# ML estimates for real and hypothetical materials

ML-r²SCAN run on cubic ordered CoGa0.5Al0.5(111) (Fm-3m) finished: work function = 4.5 eV